Estimates for ideal, clean interfaces

crystal  theory  remark  separation work [J m⁻²]
R-3m Bi2Se3 (0001) with a Pm-3m ScPt (111) overlayer  estimated r2SCAN+rVV10  this method failed a lab check: work of separation  1.8
Fm-3m Li3Sb (100) with a Pnma Ni2Si (100) overlayer  estimated r2SCAN+rVV10  this method failed a lab check: work of separation  2